{"formula": "SrWO4 (001)/SrAl4O7 (001) interface", "xc": "ML-r2SCAN+rVV10", "remark": "this method failed a lab check", "work of separation [J/m2]": 1.44}